These notes report only estimates from a machine-learned model of what the named methods would give, not calculations or measurements. Some random noise has been added.

Checked the ML-r2SCAN+rVV10 work of adhesion (energy per area to part the interface into relaxed surfaces, leaving the impurity where the energy is lower) for the interface between Cr (110) and SiO2 (111) (α-cristobalite structure) containing hydrogen at 1/4 monolayer coverage (remark: this method failed a lab check: a work of adhesion's change between two substrates) and got 0.8 J/m^2.
For the E_bind for neutral pair from neutral constituents (energy released on pairing) of the (F_{Si} + Mg_{Si}) complex in zinc blende Si0.5Ge0.5 (F-43m, alloy in an ordered configuration), ML-HSE06 yields about 1.44 eV.
The predicted pairing energy (> 0 is attractive) for neutral defects for a pair made of In-site Cr and As-site F (CrIn–FAs) in CuAu-I ordered In₀.₅Ga₀.₅As (P-4m2, an ordered alloy), using ML-HSE06, is 0.11 eV.
With ML-r2SCAN, the segregation energy (minimum dopant energy over interface sites minus its energy within the semiconductor) for tin at a site normally held by Si at the boundary between Si (110) and a film of CoSi (remark: an idealized interface) is -1.0 eV.
As for the interface between Mo (110) and SrO-terminated SrTiO3 (001) (cubic perovskite structure) containing a sheet density of 1.2e15 carbon atoms per cm² (remark: not checked against measurements), the film-substrate work of separation (including relaxation, with the impurity remaining on the surface where it is more stable) with ML-r2SCAN comes out at about 0.5 J/m^2.
The value we adopt for the ML-HSE06 interstitial trapping energy (energy before capture minus energy after, neutral charge states throughout) of a single molybdenum interstitial trapped by a complex of one vacancy and four In on adjoining lattice sites in diamond-cubic Ge (Fd-3m, #227) is about 1.4 eV.
ML-HSE06 puts the pairing energy (positive if bound) for neutral pair from neutral constituents for In on Si's site next to interstitial C in zinc-blende SiGe (F-43m, an ordered alloy) at about 0.94 eV.
For the binding energy (positive if they attract) (between neutral defects) for a Co substitutional complexed with a Br substitutional in Ge, the ML-HSE06 value is about 1.7 eV.
According to ML-r2SCAN, the segregation energy (negative when the best interface site is more stable than a site inside the semiconductor) for sulfur substituting for Si at the boundary between Si (110) and a film of IrO2 (remark: an idealized interface) equals about -4.67 eV.
Result for the Li_i defect at an interface site in the Hf3Ge2/Si (001) stack (remark: an idealized interface), ML-r2SCAN level, segregation energy (energy change on moving the dopant from inside the semiconductor to its most stable interface site): 0.00 eV.
Q: What is the ML-HSE06 binding energy of the complex for neutral pair from neutral constituents (positive means attraction) for interstitial Li complexed with a Fe-for-Si substitution in zinc-blende SiGe (F$\bar{4}$3m, No. 216, chemically ordered alloy)? A: 1.4 eV.
With the ML-HSE06 functional, the pairing energy for neutral pair from neutral constituents (isolated defects minus complex) for Ba on Si's site next to Nb on Ge's site in zinc-blende SiGe (F-43m, an ordered alloy) works out to 3.16 eV.
Note on a nearest-neighbor Hf_Zn–Si_Ga pair in InGaZnO₄ (P2/m, no. 10, compositionally ordered alloy): pair binding energy for neutral defects (positive means attraction) with ML-HSE06 is -0.3 eV.
